Estimates, from a fitted model

Columns: ML-estimated fundamental band gap [eV]; ML-estimated characteristic Debye temperature [K]; ML-estimated melting point [K]
Ir₂CoRb₂Se₅, 0.80 170 1191
Mg0.98Fe0.02CO3, 4.80 700 1308
YbVS2.96O0.04 (Pnma), 0.75 320 1618
Ga₃P₂As, 2.08 400 1526
Pt₀.₉₇S₁.₄O₀.₆, 1.11 240 1080
Mn₀.₃₁OPb₀.₆₉, 2.02 210 1213
HfSe1.73Te0.27, 0.73 190 1680
Tb₃Mg₀.₄₅Mn₀.₀₅SiS₇, 2.45 300 1574
RbTb2Ag2.95K0.05Te5, 1.25 170 1246
Ba6Ho2Zn3P8, 0.95 270 1715
K0.5Cs1.5Mo2Se2O11, 3.27 250 935
Cu₃Se₂I₂, 1.33 170 827
ErLiS₂, 3.59 310 1843
Rb₀.₉₂K₀.₀₈CuZrSe₃, 0.93 200 1293
KTm₀.₁Nd₀.₉GeO₄, 5.14 380 1685
Cs2Zn0.7Hg0.3Si3Te8, 1.54 130 867
GaSiAgTe₄, 1.47 180 941
Na3CrO8, 2.16 360 686
Mn₃As₂Se₉, 1.39 200 901
N₀.₀₅C₀.₉₅, 1.81 960 1767
TlNiBaP₂H₃O₁₀, 3.34 360 1088
K0.4Cs0.6AgO, 2.06 160 941
MnSc₂GeSe₂S, 0.87 310 1472
Fe₀.₁₅Mg₀.₈₅O, 3.57 820 2211